Surrogate-model predictions

cubic Sc2O3, Al_Sc-Zn_Sc pair by ML-predicted HSE06 -> charge-conserving binding energy for Al_Sc(0) + Zn_Sc(-1) → Al_Sc–Zn_Sc(-1) 0.2 eV